Estimates, from a fitted model

OK so B4Au5 has an ML-estimated specific electrical resistance of 100 μΩ cm.

OK so KBr0.85I0.15 (No. 225) has an ML-estimated longitudinal sound velocity of 3.09 mm/μs.